Surrogate-model predictions

We ran ML-DFT-HSE06 on C on La's site next to Mg on La's site in hexagonal La2O3 (P-3m1) (remark: shallow levels aren't counted) and found that its transition level ε(2+/3+) measured from the VBM is 0.45 eV. We ran ML-DFT-r2SCAN on Pd hopping between interstitial positions in GaAs (q=0) and found that its migration barrier is 0.32 eV. We ran surrogate DFT-HSE06 on a Ca–W defect pair (Ca_Zr–W_Zr) in monoclinic ZrO2 (remark: shallow levels aren't counted) and found that its transition level ε(0/2+) measured from the VBM is 0.88 eV. When a Cl–N defect pair (Cl_i–N_i) in bixbyite In2O3 (#206) is calculated with estimated DFT-HSE06, the binding energy (isolated defects minus complex) for neutral defects is 1.48 eV. When a Lu–vacancy defect pair (Lu_Si–V_O) in sinoite (Si2N2O) is calculated with ML-predicted DFT-HSE06, the binding energy (isolated defects minus complex) for Lu_Si′ + V_O^{×} → (Lu_Si-V_O)′ is 1.08 eV. We ran surrogate DFT-HSE06 on B on Si's site next to interstitial K in zinc-blende SiGe (F-43m) (an ordered alloy) and found that its binding energy (isolated defects minus complex) for neutral defects is 1.46 eV. When Ag hopping between interstitial positions in Si (q=0) is calculated with estimated DFT-r2SCAN, the migration barrier is 0.36 eV. When Li on Zr's site next to Re on Zr's site in HfZrO4 (Pc) (an ordered alloy) is calculated with ML-estimated DFT-HSE06 (remark: shallow levels aren't counted), the transition level ε(5−/4−) measured from the VBM is 5.32 eV. When a Mg–Mn defect pair (Mg_W–Mn_W) in 2H-WS2 is calculated with estimated DFT-HSE06, the binding energy (isolated defects minus complex) for neutral defects is 0.95 eV. When Bi on C's site next to F on C's site in 4H-SiC (P63mc) is calculated with ML-DFT-HSE06, the binding energy (isolated defects minus complex) for Bi_C′ + F_C^{×} → (Bi_C-F_C)′ is 2.03 eV. When a vacancy of Ga next to interstitial O in β-Ga2O3 (C2/m) is calculated with ML-predicted DFT-HSE06 (remark: shallow levels aren't counted), the transition level ε(3−/2−) measured from the VBM is 2.91 eV. We ran ML-estimated DFT-HSE06 on a Cr–Li defect pair (Cr_i–Li_i) in alpha-quartz SiO2 and found that its binding energy (isolated defects minus complex) for Cr_i^{×} + Li_i^{•} → (Cr_i-Li_i)^{•} is 0.46 eV.